Surrogate-model predictions

Within estimated r²SCAN+rVV10, V<sub>3</sub>Sb(100)/TiAl<sub>3</sub>(001) is found to have a work of separation of 3.32 J/m².

Within estimated r²SCAN+rVV10, Ni(001) in contact with Al<sub>2</sub>SiO<sub>5</sub>(101) (remark: this method failed a lab check: a work of adhesion's change between two substrates) is found to have a work of separation of 1.23 J/m².

Within estimated r²SCAN+rVV10, WC(11-20)/YSi(001) is found to have a work of separation of 2.98 J/m².

Cs(110)/c-BN(110) was studied in estimated r²SCAN+rVV10 (remark: this method failed a lab check: work of separation), where its work of separation equals 0.84 J/m².

Fm-3m LiBr(100) on P-43m Cu3TaSe4(100) was studied in estimated r²SCAN+rVV10, where its work of separation equals 0.58 J/m².

Ta<sub>2</sub>B(001)/NbP(101) was studied in estimated r²SCAN+rVV10, where its work of separation equals 4.36 J/m².

Within estimated r²SCAN+rVV10, WSi<sub>2</sub>(101)/HfH<sub>2</sub>(101) is found to have a work of separation of 2.93 J/m².

Bi<sub>4</sub>Ge<sub>3</sub>O<sub>12</sub>(100)/SrCO<sub>3</sub>(101) was studied in estimated r²SCAN+rVV10, where its work of separation equals 0.55 J/m².